Surrogate-model predictions

1. β-Ga2O3, interstitial manganese (Mn_{i}) diffusion, neutral charge state: ML-estimated r²SCAN migration barrier 0.07 eV
2. monoclinic ZrO2 (P21/c), Zn on Zr's site next to interstitial O: ML-HSE06 pairing energy ((Zn_{Zr}–O_{i})^+ formed from Zn_{Zr}^0 + O_{i}^+, positive means attraction) 1.42 eV
3. baddeleyite-type HfO2, substitutional tungsten impurity at the hafnium site next to a substitutional phosphorus impurity at the oxygen site (W_{Hf}–P_{O}): estimated HSE06 (remark: shallow levels aren't counted) (0/-) CTL above the VBM 3.88 eV
4. zircon-type ZrSiO4, substitutional lithium impurity at the zirconium site next to a substitutional calcium impurity at the silicon site (Li_{Zr}–Ca_{Si}): ML-predicted HSE06 (remark: shallow levels aren't counted) (3-/4-) CTL above the VBM 3.13 eV
5. HfZrO4 (Pc, No. 7), substitutional tantalum impurity at the zirconium site next to a substitutional selenium impurity at the oxygen site (Ta_{Zr}–Se_{O}), alloy with ordered site occupancy: ML-HSE06 pairing energy ((Se_{O}–Ta_{Zr})^+ formed from Se_{O}^0 + Ta_{Zr}^+, positive means attraction) 0.3 eV
6. A-La2O3, substitutional copper impurity at the lanthanum site next to a substitutional carbon impurity at the lanthanum site (Cu_{La}–C_{La}): surrogate HSE06 pairing energy (Fermi level at the conduction band minimum, positive means attraction) -0.82 eV
7. 4H-SiC (P63mc, No. 186), substitutional zinc impurity at the silicon site next to a substitutional nitrogen impurity at the silicon site (Zn_{Si}–N_{Si}): ML-predicted HSE06 pairing energy ((N_{Si}–Zn_{Si})^2- formed from N_{Si}^0 + Zn_{Si}^2-, positive means attraction) 0.48 eV
8. orthorhombic YF3, interstitial gold (Au_{i}) diffusion, 1+ charge state: ML-estimated HSE06 migration barrier 1.28 eV
9. diamond-cubic Ge, vacancy-mediated potassium diffusion on the germanium sublattice, 2- charge state: ML-HSE06 migration barrier 2.08 eV
10. bixbyite In2O3 (Ia-3), Cl on O's site next to Ti on In's site: ML-HSE06 pairing energy ((Cl_{O}–Ti_{In})^2+ formed from Cl_{O}^+ + Ti_{In}^+, positive means attraction) -0.38 eV
11. α-quartz SiO2 (P3221), Sn on Si's site next to interstitial C: ML-HSE06 pairing energy (neutral defects, positive means attraction) 1.06 eV
12. cubic ZnS, interstitial oxygen next to a substitutional sodium impurity at the zinc site (O_{i}–Na_{Zn}): surrogate HSE06 pairing energy (neutral defects, positive means attraction) 1.21 eV
13. cubic diamond (C), interstitial potassium next to a substitutional chlorine atom (K_{i}–Cl_{C}): surrogate HSE06 (remark: shallow levels aren't counted) (-/2-) CTL above the VBM 5.17 eV
14. bulk 2H-WS2, interstitial tin (Sn_{i}) diffusion, 1+ charge state: ML-HSE06 migration barrier 1.27 eV
15. tetragonal SrTiO3 (I4/mcm), In on Sr's site next to Na on Ti's site: surrogate HSE06 pairing energy (Fermi level at the conduction band minimum, positive means attraction) 0.24 eV
16. zinc-blende GaP, interstitial bromine (Br_{i}) diffusion, 1- charge state: ML-estimated HSE06 migration barrier 1 eV